Estimates, from a fitted model

Columns: ML-estimated lattice constant a [Å]; ML-estimated Debye temperature [K]; ML-estimated shear modulus [GPa]
Ti0.77Y0.23H2 (Fm-3m) 5.742, 533, 42.6
Mn3 Nd4 O8 (I4/mmm) 4.015, 367, 61
ErNiAl0.96Fe0.04 (P-62m) 7.28, 292, 41.7
Co0.71Pt1.29 (P4/mmm) 2.866, 305, 92
Fe1.2Co2.8N (Pm-3m) 3.818, 393, 74
Ag2GeF6 (P-3m1) 6.104, 202, 11.1
Mn1 Rh4 Zn3 (R-3m) 3.582, 360, 76
Zn3Pd0.05Cu0.95 (P63/mmc) 6.258, 349, 45.3